Estimates from a network trained on simulations for possibly hypothetical materials

ML-DFT (r2SCAN) run on Sc₃O₃Cu in Cmcm finished: plasma frequency = 3.1 eV
ML-r2SCAN+rVV10 run on Ta(110) bonded to NaCl(110) (rock salt structure) (remark: this method failed a lab check) finished: W_sep = 0.7 J/m^2
ML-HSE06 + SOC run on In₀.₈₁₂₅Ga₀.₁₈₇₅As₀.₃₇₅P₀.₆₂₅–CdTe₀.₀₆₂₅S₀.₉₃₇₅ heterointerface grown on In₀.₂₅Al₀.₇₅As(001) (remark: this method failed a lab check) finished: VBO (first layer − the second layer) = 0.8 eV
ML-r2SCAN+rVV10 with HSE06 band edges run on CaH₂(001) [Pnma]/YPO₄(110) [I4₁/amd] heterointerface finished: VBO (film − the substrate) = 2.8 eV